According to ML-r²SCAN+rVV10, a La (111) coating on rutile-type SiO2 (100) (remark: this method failed a lab check) has a work of separation of 0.92 J/m2. At the ML-r²SCAN level, tetragonal HfZn2O4 (space group #91) shows an electronic contribution to the dielectric constant of 4.11. According to ML-GW (G0W0 from r²SCAN), triclinic Hg3Be3Mg4Se10 (space group #2) has a predicted band-gap energy of 2.65 eV. According to ML-r²SCAN, the (111) surface plane of cubic CoLi3 (space group #225) has a surface energy of 0.55 J/m2. At the ML-HSE06 level, Ba(Rb) in monoclinic RbCdI3·H2O (space group #9) (remark: further charges may be stable) shows a trap level Et − Ev (+1/0) of 3.53 eV. At the ML-r²SCAN level, cubic CrW2Ti (space group #216) shows a heat of formation of 0.07 eV per atom. At the ML-r²SCAN+U and HSE06 level, triclinic NiNaRbSi4O10 (space group #2) shows an electronic contribution to the dielectric constant of 2.42. According to ML-r²SCAN, orthorhombic Ga3Pd5 (space group #65) has a plasma energy ħω_p of 4.91 eV.